## Ni3Ge on zinc oxide (0001)
ML-r²SCAN results
interfacial energy σ: 1.56 J/m2

## gadolinium diboride on indium arsenide (110)
ML-r²SCAN results
interfacial energy σ: 0.05 J/m2

## TiRh3 on germanium(110)
ML-r²SCAN results
interfacial energy σ: 0.06 J/m2

## Ni3Sn4 on germanium(001)
ML-r²SCAN results
interfacial energy σ: 0.81 J/m2

## Hf5Si3 on InGaP2(001)
ML-r²SCAN results
interfacial energy σ: -0.05 J/m2

## VNi2Ga on F-terminated diamond(110)
ML-r²SCAN results
interfacial energy σ: -3.21 J/m2

## ZrIr2 on AlGaAs2(110)
ML-r²SCAN results
interfacial energy σ: 0.76 J/m2

## Pt2Ge on SiGe(110)
ML-r²SCAN results
interfacial energy σ: -0.25 J/m2

## Li on 3C-SiC(001)
ML-r²SCAN results
interfacial energy σ: 1.20 J/m2

## ZrC on Si(111), with segregated Sc
ML-r²SCAN results
interfacial energy σ: 0.25 J/m2

## VPt on zinc oxide (10-10)
ML-r²SCAN results
interfacial energy σ: 0.61 J/m2

## YC2 on GaP(001)
ML-r²SCAN results
interfacial energy σ: -0.25 J/m2

## ruthenium diboride on aluminum phosphide (001)
ML-r²SCAN results
interfacial energy σ: 1.56 J/m2

## diplatinum silicide on α-Ga2O3(0001)
ML-r²SCAN results
interfacial energy σ: 0.42 J/m2

## titanium silicon carbide on 4H-SiC(0001)
ML-r²SCAN results
interfacial energy σ: 0.41 J/m2

## palladium on gallium nitride (0001)
ML-r²SCAN results
interfacial energy σ: 0.17 J/m2

## CaAl2 on 6H-SiC(000-1)
ML-r²SCAN results
interfacial energy σ: 1.43 J/m2

## α-FeSi2 on zinc oxide (10-10)
ML-r²SCAN results
interfacial energy σ: -0.36 J/m2

## RhBi on GaN(0001)
ML-r²SCAN results
interfacial energy σ: 1.64 J/m2

## Pd2As on germanium(111)
ML-r²SCAN results
interfacial energy σ: 0.10 J/m2

## Zr3Au on In2AsP(110)
ML-r²SCAN results
interfacial energy σ: -0.88 J/m2

## tungsten digermanide on AlGaN2(000-1)
ML-r²SCAN results
interfacial energy σ: 2.13 J/m2

## Ir on SiGe(001)
ML-r²SCAN results
interfacial energy σ: -1.15 J/m2

## TiP on BeTe(001)
ML-r²SCAN results
interfacial energy σ: 1.19 J/m2